These calculated values have been blurred a little, so none is exact

With approximate HSE06, we obtain for the C_O-La_Hf complex in monoclinic HfO2 a +3/+2 charge-state transition energy above the VBM of 3.15 eV.

With approximate HSE06, we obtain for the Zr-on-Al substitution and N at a site normally held by O on neighbouring sites in α-Al2O3 a ε(0/-1) measured down from the conduction band edge of 0.82 eV.

With approximate HSE06, we obtain for the Al-on-Si substitution in the first coordination shell of one Mg atom in place of a host Si atom in 4H-SiC a binding energy (attraction positive) for Al_Si(-1) + Mg_Si(-2) → Al_Si–Mg_Si(-3) of -0.97 eV.

With approximate HSE06, we obtain for Li substituting for Zn paired with Li on the Zn sublattice at nearest-neighbour distance in InGaZnO4 (P2/m) (an ordered alloy) a binding energy (positive if they attract) (Li_Zn(-1) + Li_Zn(0) → Li_Zn–Li_Zn(-1)) of 0.71 eV.

Calculations on F_O bound to a nearest-neighbour O vacancy in the +1 charge state in Y2O3 (bixbyite) with approximate HSE06 yield a migration enthalpy (in all three dimensions) of 2.11 eV.

Calculations on substitutional aluminum on the gallium sublattice next to calcium in place of one gallium atom in wurtzite GaN with approximate HSE06 yield a complex binding energy, Al_Ga(0) + Ca_Ga(0) → Al_Ga–Ca_Ga(0) of -0.03 eV.

Calculations on the As_Si substitutional defect in the first coordination shell of the C_O substitutional defect in α-quartz SiO2 with approximate HSE06 (remark: As_Si–C_O can rearrange into a lower defect) yield a binding energy (positive if they attract) (between neutral defects) of 3.41 eV.

With approximate HSE06, we obtain for a La_Hf substitution paired with a W_Hf substitution in HfZrO4 (Pc) (an ordered alloy) a ε(-1/-2) − E_V of 4.88 eV.

With approximate HSE06, we obtain for B on C's site next to a vacancy of C in diamond (C) (remark: B_C–v_C(-3) may not be converged) a thermodynamic charge transition level (-2/-3) from the valence band of 5.62 eV.

Calculations on B on N's site next to Be on B's site in hexagonal BN with approximate HSE06 (remark: B_N–Be_B(+1) may not be converged; B_N(+1) may not be converged) yield a binding energy (positive if they attract) (B_N(+1) + Be_B(0) → B_N–Be_B(+1)) of 3.55 eV.

Calculations on migration of interstitial fluorine in In2O3 (Ia-3) (bixbyite, charge -1) with approximate HSE06 yield a migration barrier (in all three dimensions) of 1.66 eV.

Calculations on the interstitial Si atom, q = 0 in GaP (F-43m) (zinc-blende) with approximate r2SCAN yield a long-range migration barrier (in all three dimensions) of 0.85 eV.